Machine-learning estimates, not calculations

Formula, Method, Remark, Work of separation W_sep [J/m2]
orthorhombic Zr3AlN (001)/tetragonal Y2BiO2 (101), ML-r2SCAN+rVV10, -, 1.85
Co (0001) deposited on LaGaO3 (120) (orthorhombic perovskite type), ML-r2SCAN+rVV10, this method failed a lab check: a work of adhesion's change between two substrates, 1.4
Cu3Au (111) deposited on N-terminated Ta2N (−12−11) (ε-Fe2N type), ML-r2SCAN+rVV10, "this method has passed no lab check, and failed one on pairs that react", 2.72
R-3m Sb(0001) on P21/c Ba2Bi2O5(10-1), ML-r2SCAN+rVV10, this method failed a lab check: work of separation, 0.32
Pm-3m Ti3InN(100) on I-4 Ni3P(110), ML-r2SCAN+rVV10, -, 3.81
Cmcm ZrSi(010) on P63mc CuI(10-10), ML-r2SCAN+rVV10, this method failed a lab check: work of separation, 0.84
Fm-3m CoSi2(110) on F-43m GaN(110), ML-r2SCAN+rVV10, this method failed a lab check: work of separation, 2.22
hexagonal Ru7B3 (0001)/rhombohedral YOF (0001), ML-r2SCAN+rVV10, this method failed a lab check: work of separation, 1.01
tetragonal CaMoO4 (001)/tetragonal Ba4Sb2O (001), ML-r2SCAN+rVV10, -, 0.69
NiAl(110) on ZrO2(−111) (baddeleyite structure), ML-r2SCAN+rVV10, this method failed a lab check: a work of adhesion's change between two substrates, 1.01
orthorhombic CuSbS2 (001)/wurtz-stannite Cu2ZnSiS4 (010), ML-r2SCAN+rVV10, -, 0.85
pyrite-type PdSb2 (111)/antifluorite Na2Te (111), ML-r2SCAN+rVV10, this method failed a lab check: work of separation, 0.87
fcc Pb (111)/cubic RbBr (100), ML-r2SCAN+rVV10, this method failed a lab check: work of separation, 0.24
monoclinic Co2Al9 (011)/rhombohedral NiS (11-20), ML-r2SCAN+rVV10, -, 2.02
rhombohedral PdCoO2 (01-12)/TiO2 (100) [P4_2/mnm], ML-r2SCAN+rVV10, this method failed a lab check: work of separation, 0.73
P42/mnm V8N(100) on Pa-3 PdAs2(111), ML-r2SCAN+rVV10, -, 3.78
hexagonal CuS (0001)/trigonal ZrS2 (0001), ML-r2SCAN+rVV10, this method failed a lab check: work of separation, 1.13
Fd-3m LaPt2(111) on Cmcm Pd3Te2(010), ML-r2SCAN+rVV10, -, 2.63
tetragonal CuAl2 (101)/TiSi2 (111) [Fddd], ML-r2SCAN+rVV10, -, 2.63
trigonal ZrTe2 (0001)/half-Heusler NdPdBi (100), ML-r2SCAN+rVV10, this method failed a lab check: work of separation, 0.79
tetragonal V3B2 (201)/cubic Li2Te (110), ML-r2SCAN+rVV10, this method failed a lab check: work of separation, 1.28
P4132 Ta3Al2C(100) on Fm-3m RbCl(100), ML-r2SCAN+rVV10, this method failed a lab check: work of separation, 0.57
CsCl-type ThTe (110)/orthorhombic LaRh (010), ML-r2SCAN+rVV10, -, 1.47
I4/mmm TiGa3(112) on P42/mnm IrO2(100), ML-r2SCAN+rVV10, -, 3.69